Predictions of a model fitted to DFT.

compound & theory & energy per unit interface area [J/m2] \\
\hline
LaCu2 on β-Ga2O3(001) & ML-r2SCAN & -2.90 \\
Sc contact to Ge (110) & ML-r2SCAN & -3.33 \\
Mo5Si3 contact to SiGe (001) & ML-r2SCAN & 1.54 \\
Er3Si5 contact to ZnO (10-10) & ML-r2SCAN & -3.59 \\
SrGe contact to H-terminated diamond (001) & ML-r2SCAN & 0.71 \\
TiCu2Al contact to SiGe (110) & ML-r2SCAN & 0.93 \\
LaC2 on In2AsP(001) & ML-r2SCAN & -0.58 \\
MgCu2 contact to SiGe (001) & ML-r2SCAN & 0.62 \\
ZrRuSi contact to GaAs (001) & ML-r2SCAN & 0.69 \\
CaSi contact to In2AsP (110) & ML-r2SCAN & -0.52 \\
Ti2AlN on InGaAs2(001) & ML-r2SCAN & -0.52 \\
Ta2Se contact to InGaP2 (001) & ML-r2SCAN & 0.12 \\
Mg on CdS(10-10) & ML-r2SCAN & -1.60 \\
Hf4CuSi4 contact to BeTe (001) & ML-r2SCAN & 0.91 \\
AuGa2 contact to AlSb (001) & ML-r2SCAN & 0.47 \\
Hf5Si3 on BAs(110) & ML-r2SCAN & 0.82 \\
ZrOs2 on c-BN(001) & ML-r2SCAN & 3.34 \\
AuGa2 contact to Si (001), with Mo segregated at the interface & ML-r2SCAN & 0.85 \\
RuGa contact to diamond (111) & ML-r2SCAN & 3.31 \\
HfAl3 on Ge(110) & ML-r2SCAN & 1.03 \\
NiSb contact to ZnO (0001) & ML-r2SCAN & 1.18 \\
TiPdGe contact to Si (001), with Se segregated at the interface & ML-r2SCAN & 0.62 \\
TiIr3 on GaAs(001) & ML-r2SCAN & 0.85 \\
ScCu2Ga contact to AlP (001) & ML-r2SCAN & 0.18 \\